Output of a DFT surrogate for possibly hypothetical materials (not first-principles results).

When Mn at infinite dilution in bcc Ge is calculated with ML-r²SCAN, the solution energy relative to the elemental solute is 0.39 eV.